Machine-learning estimates, not calculations

estimated HSE06 predicts that Pd substituting for Si and an interstitial Cu atom side by side in silicon has a reaction energy gain for Pd_Si(0) + Cu_i(+1) → Pd_Si–Cu_i(+1) of 0.5 eV. estimated HSE06 gives a complex of substitutional scandium on the silicon sublattice and an extra, interstitial hydrogen atom in 4H-SiC a charge-neutral pair binding energy of 3.55 eV. surrogate HSE06 predicts that Ta on Zr's site next to interstitial Zr in monoclinic ZrO2 has a pair binding energy (Ta_Zr(0) + Zr_i(-1) + e⁻ → Ta_Zr–Zr_i(-2)) of 1.11 eV. surrogate HSE06 predicts that a vacant Ga site as a nearest neighbour of the Ga vacancy in wurtzite GaN has a fixed-charge binding energy (q = -4) of -0.75 eV. surrogate HSE06 gives one Li atom in place of a host Zn atom with substitutional Ca on the Zn site as its nearest neighbour in wurtzite ZnO a Fermi-level-dependent binding energy at the conduction band's bottom of 0.02 eV. ML-estimated HSE06 gives Be on In's site next to Sn on In's site in InGaZnO4 [P2/m] (an ordered alloy) a binding energy associated with Be_In(-1) + Sn_In(+1) → Be_In–Sn_In(0) of 0.38 eV. surrogate DFT-HSE06 gives a defect pair of a Se dopant on an O site and a vanadium interstitial defect in monoclinic HfO2 [#14] a binding energy of the complex (neutral pair from neutral constituents, > 0 is attractive) of 0.52 eV. ML-estimated HSE06 gives O on Zr's site next to Sc on Hf's site in Hf0.5Zr0.5O2 in hafnia's polar orthorhombic form, with Hf and Zr in alternate (001) planes a fixed-charge binding energy (q = 0) of 0.5 eV. ML-HSE06 predicts that a complex of a phosphorus atom occupying an oxygen site and a beryllium atom at an interstitial site in θ-Al2O3 has a pair binding energy (P_O(+1) + Be_i(+2) → P_O–Be_i(+3)) of -0.65 eV. ML-predicted HSE06 predicts that a nearest-neighbor pair of oxygen on the nitrogen site and aluminum replacing a silicon atom in β-Si3N4 has an energy lowering upon pairing, Al_Si(-1) + O_N(+1) → Al_Si–O_N(0) of 1.3 eV. surrogate HSE06 predicts that the I_O-Co_i complex in argutite (GeO2) has an energy lowering upon pairing, I_O(+1) + Co_i(+3) → I_O–Co_i(+4) of -1 eV. ML-predicted HSE06 predicts that Hf in place of one B atom paired with P replacing a B atom in bulk hexagonal BN has a pair binding energy for a Fermi level at the conduction band's bottom of 1.1 eV. ML-predicted HSE06 gives In occupying one Si site and O substituting for Si on neighbouring sites in zircon-type HfSiO4 a fixed-charge binding energy for In_Si(-1) + O_Si(-4) → In_Si–O_Si(-5) of -0.72 eV. ML-HSE06 predicts that substitutional C on the O sublattice paired with a Fe interstitial in α-quartz SiO2 has a binding energy of the -1 complex of 2.22 eV. ML-predicted HSE06 gives the La_Al-N_i pair in wurtzite AlN a reaction energy gain for La_Al(+1) + N_i(+2) → La_Al–N_i(+3) of 0.41 eV. ML-predicted HSE06 predicts that a tellurium atom occupying a germanium site beside a bismuth atom occupying a germanium site in diamond-cubic Ge [Fd-3m] has a binding energy when E_F lies at mid-gap of -0.41 eV.